Estimated by a model fitted to DFT

ML-estimated r²SCAN+rVV10 gives fcc Au(110) on a cubic AgSbF$_6$(110) substrate (remark: this method failed a lab check: work of separation) an ideal work of separation (W$_{sep}$) of 0.72 J m-2. ML-estimated r²SCAN+rVV10 gives monoclinic TiO(20$\bar{1}$) on a cubic CsBr(110) substrate (remark: this method failed a lab check: work of separation) an ideal work of separation (W$_{sep}$) of 0.71 J m-2. ML-estimated r²SCAN+rVV10 gives cubic CeO$_2$(110) on a cubic Pr$_2$O$_3$(110) substrate an ideal work of separation (W$_{sep}$) of 2.46 J m-2. ML-estimated r²SCAN+rVV10 gives fcc Cu(111) on an orthorhombic CaCl$_2$(110) substrate (remark: this method failed a lab check: work of separation) an ideal work of separation (W$_{sep}$) of 0.45 J m-2.